RbCaH3 (#221)
functional: ML-r2SCAN meta-GGA
predicted Eg^dir: 3.88 eV

Mg3YN3 (#62)
functional: ML-r2SCAN meta-GGA
predicted Eg^dir: 1.94 eV